A fitted model's guesses for real and hypothetical materials

According to ML-r2SCAN+rVV10 with HSE06 band edges, tetragonal copper indium diselenide (110) with an orthorhombic copper selenophosphate (110) overlayer has a valence band offset ΔEv (positive if lower in CuInSe2) of 0.13 eV.
According to ML-HSE06 with spin-orbit coupling, LiBeGaTe3 (space group Aea2) has a predicted VBM–CBM gap of 1.67 eV.
At the ML-DFT-HSE06 level, Na2Tb2Dy3Ag3C10O30 (space group C2/c, no. 15) shows an ion-clamped dielectric constant of 2.93.
At the ML-r2SCAN+rVV10 level, barium(110) on zirconium monosilicide (210) (remark: this method failed a lab check) shows a W_sep of 1.49 J/m^2.
At the ML-DFT-HSE06 level, N replacing Te in AgZnGaTe3 (space group Cm, no. 8) (remark: further charges may be stable) shows an ε(0/−1) − Ev of 0.04 eV.
At the ML-DFT-r2SCAN level, CaGe2 on InAlP2(001) shows a specific interfacial energy of -0.37 J/m^2.
According to ML-DFT-r2SCAN, a Mo3Co/a-ZrO2 stack (remark: a learned potential made the glass; this method failed a lab check) has an eWF of 4.07 eV.
According to ML-DFT-r2SCAN, a largely disordered Ni3Sr/a-Al2O3 stack, with 2 O/nm² at the interface (remark: a learned potential made the glass; this method failed a lab check) has an eWF of 3.46 eV.
According to ML-DFT-r2SCAN, As25Ge26Se49 glass (remark: a learned potential made the glass) has an ε(0) of 11.7.
At the ML-r2SCAN with HSE06 band edges level, HfC on InAs(001) (remark: this method failed a lab check) shows an electron injection barrier of -0.52 eV.
At the ML-r2SCAN+D3 level, Si24Se58Te18 glass (remark: a learned potential made the glass) shows an energy of formation (E_form) of -0.25 eV atom⁻¹.
At the ML-r2SCAN+rVV10 level, Cs4K2Ti3Mn3S12 (space group C2/m) shows an electron band mass of 7.2 m₀.